Estimated by a model fitted to DFT

compound, space group, system, method, remark, ε(+/0) − Ev [eV]
monoclinic HfO2, P21/c, interstitial Co next to interstitial Li, surrogate HSE06, shallow levels aren't counted, 4.71